Estimated by a model fitted to DFT

- m-hafnium(IV) oxide, pair made of the Co interstitial and an Y dopant on a Hf site (Co_i–Y_Hf): estimated hybrid DFT (HSE06) (remark: shallow levels aren't counted) transition level above valence band (+1/0) 3.03 eV
- 4H-carborundum, pair made of the F interstitial and a Co dopant on a Si site (F_i–Co_Si): surrogate hybrid DFT (HSE06) binding energy (positive if they attract) (between neutral defects) 2.22 eV